Surrogate-model predictions

The +2 state of diffusing Si interstitials in WSe2 (bulk 2H) was studied in estimated r2SCAN, where its migration enthalpy equals 1.2 eV.

Within ML-predicted HSE06, the Pt interstitial in the 0 charge state in In0.5Ga0.5As, with In and Ga in alternate (001) planes (the real alloy is mostly random) is found to have a hopping barrier for long-range diffusion of 0.51 eV.

Within ML-estimated r2SCAN, vacancy-assisted Ta on C sites (with V_C), q = -1 in SiC (space group P63mc) (4H) is found to have a rate-limiting migration barrier of 4.83 eV.

Interstitial Se with charge 0 in rhombohedral LaAlO3 was studied in estimated HSE06, where its migration enthalpy equals 1.17 eV.